A machine-learned model estimated all of the following values to approximate the stated functional; they are not calculations or measurements. Some random noise has been added.

If you need the interface segregation energy for Se on a host lattice site at an interface site in the Ga (α-gallium)/Si(110) stack (remark: an idealized interface), ML-estimated r2SCAN gives -2.3 eV.
What does ML-estimated r2SCAN give for the minimum segregation energy (interface minus semiconductor interior, at the most favourable site) of ScSb on Si(001) with the Bi_Si substitutional defect at the interface (remark: an idealized interface)? about -1.67 eV.
We report the ML-estimated r2SCAN minimum segregation energy (interface minus semiconductor interior, at the most favourable site) for Ga on the Si sublattice at the interface between Ru (hcp) and Si(110) (remark: an idealized interface) as about -0.7 eV.
For a single Li interstitial in the interfacial region of Zr5Si3/Ge(110) (remark: an idealized interface), the dopant segregation energy at the ML-estimated r2SCAN level of theory is -0.74 eV.
In the ML-estimated r2SCAN description of the Au/SiGe(110) heterointerface hosting a single Be atom replacing Si (remark: an idealized interface), the dopant segregation energy (positive if the dopant prefers the semiconductor interior to every interface site) is -0.33 eV.
Modelling the Mg_Si substitutional defect at the buried interface of V5Si3-covered SiGe(001) (remark: an idealized interface) with ML-estimated r2SCAN, one finds that the interfacial segregation energy is about -1.44 eV.
The ML-estimated r2SCAN functional places the bulk-to-interface segregation energy for the In_Si substitutional defect at the boundary between SiGe(110) and a film of Mg (hcp) (remark: an idealized interface) at -1.3 eV.
Method: ML-estimated r2SCAN; property: interface segregation energy (referenced to the dopant inside the semiconductor, negative if the best interface site attracts it); structure: Al on a host lattice site at the interface of LaRh3 on Si(111) (remark: an idealized interface); value: -1.8 eV.
Applied to one Mo atom in an interstitial position at the boundary between Ge(110) and a film of Cu (fcc) (remark: an idealized interface), ML-estimated r2SCAN gives the energy of segregation (dopant at the optimal interface site minus dopant in the semiconductor) as -2.1 eV.
If ML-estimated r2SCAN is used for C at an interstitial site in the interfacial region of amorphous Al2Mg2O5/Si(001) (remark: an idealized interface; a learned potential made the glass), the resulting interface segregation energy is -0.72 eV.
The ML-estimated r2SCAN result for the interfacial segregation energy of an interstitial Mn atom at the Si(001) face beneath a layer of Mo3Ga (remark: an idealized interface) is -2.7 eV.
Evaluating the interface segregation energy for ScRu (relaxed from COD 1523180) on Si(001) with an extra S atom between lattice sites at the interface (remark: an idealized interface) with ML-estimated r2SCAN gives about -2.68 eV.
ML-estimated r2SCAN puts the bulk-to-interface transfer energy (dopant energy at the best interface site minus that in the semiconductor) for the Na_i defect located at the Si(001)/NbC boundary (remark: an idealized interface) at -0.96 eV.
